Machine-learning estimates, not calculations

According to ML-r²SCAN+rVV10, CaF2(111) [Fm-3m] with a CdCl2(0001) [R-3m] overlayer has a separation work of 0.28 J/m2.
At the ML-r²SCAN+rVV10 level, Pnma TiSi(001) on Cmc21 K2S3(100) (remark: this method failed a lab check: work of separation) shows a separation work of 1.35 J/m2.
According to ML-r²SCAN+rVV10, Cmcm HfGe2(021) on F-43m GaAs(110) (remark: this method failed a lab check: work of separation) has a separation work of 0.85 J/m2.
At the ML-r²SCAN+rVV10 level, BaCu2O2(001) [I41/amd] with a TiGa3(001) [I4/mmm] overlayer (remark: this method failed a lab check: work of separation) shows a separation work of 1.72 J/m2.
According to ML-r²SCAN+rVV10, Cmcm TiSi2(010) on Immm K2PtS2(001) (remark: this method failed a lab check: work of separation) has a separation work of 0.44 J/m2.
At the ML-r²SCAN+rVV10 level, Cu3Au(110) [Pm-3m] with a Sr(0001) [P63/mmc] overlayer shows a separation work of 2.46 J/m2.
According to ML-r²SCAN+rVV10, Cmcm V2B3(111) on Imm2 SrSi6N8(010) (remark: this method failed a lab check: work of separation) has a separation work of 1.81 J/m2.
At the ML-r²SCAN+rVV10 level, Cs2P3(001) [Fmmm] with an Au(110) [Fm-3m] overlayer (remark: this method failed a lab check: work of separation) shows a separation work of 0.48 J/m2.